Estimated by a model fitted to DFT

formula	space group	case	theory	result
c-Si	-	platinum on a lattice site next to iron in an interstitial position	ML-estimated HSE	E_bind for Fermi energy at mid-gap (energy cost of separating the pair) 0.83 eV
wurtzite GaN	-	substitutional oxygen impurity at the nitrogen site next to interstitial gallium	ML-estimated HSE	E_bind for neutral defects (energy cost of separating the pair) 0.82 eV
cubic Y₂O₃	-	substitutional carbon impurity at the oxygen site next to a substitutional titanium impurity at the yttrium site	ML-HSE	E_bind for Fermi energy at the conduction band edge (energy cost of separating the pair) 0.13 eV
alpha-Al₂O₃	R-3c	substitutional zinc impurity at the aluminum site next to cobalt in an interstitial position	ML-estimated HSE	E_bind for Fermi energy at mid-gap (energy cost of separating the pair) 0.72 eV